Machine-learning estimates for possibly hypothetical materials (not calculations).

Calculations on the gallium phosphide (100)/TiGa3 interface with ML-r²SCAN yield a specific interfacial energy of 0.97 J/m².